Estimates, from a fitted model

For each compound: ML-estimated electron affinity [electronvolts]; ML-estimated static dielectric constant; ML-estimated thermal conductivity [W/(m K)]; ML-estimated incompressibility [GPa]
ScI$_{3}$ | 3.81 7.4 1.24 13.9
SrFe3Tl2S5 | 3.84 22.2 1.20 37.2
GaNbSSe$_{3}$ | 4.63 12.2 1.69 35.5
Mn$_{2}$ZnRe$_{2}$O$_{9}$ | 4.05 13.3 2.45 112
Ba$_{1.812}$H$_{2.618}$Cl$_{0.02}$Br$_{0.98}$ | 1.23 10.0 1.89 28.9
Br$_{2}$O$_{5}$ | 3.87 8.1 2.19 17.1
Zn0.93Ge1.07N2 | 3.88 9.8 30.6 186
CuSb$_{0.75}$Ta$_{0.25}$S$_{2}$ | 3.76 21.0 0.99 48.6
MoI$_{2}$Cl$_{6}$ | 5.34 6.2 1.05 10.5
CsRu | 1.80 10.5 6.1 17.0
K$_{3}$Hg$_{2}$I$_{7}$ | 3.24 8.5 0.344 11.7
La2Ga0.2Al0.8N3 | 1.68 28.7 2.57 126
Sr0.36Ga1.64O2 | 2.83 9.9 3.69 88
BaP | 1.93 13.5 1.77 37.3
Sr$_{2}$S$_{3}$ | 2.54 10.6 1.98 47.9
CdSi4N6 | 2.66 9.7 12.9 198
CH$_{6}$NSnF$_{3}$ | 2.39 7.1 1.07 15.5
Cd$_{0.5}$Zn$_{0.3}$S$_{0.5}$Se$_{0.7}$ (P6$_{3}$mc) | 4.27 11.8 1.13 51
Rh2Se3 | 4.83 24.7 3.99 119
SrHg2As2 (P-3m1) | 3.29 23.7 1.38 51
Mg$_{1.47}$Sn$_{0.53}$N$_{2}$ | 2.72 12.3 13.4 134
LiK$_{2}$Sb (Fm$\bar{3}$m) | 1.76 11.2 1.58 17.0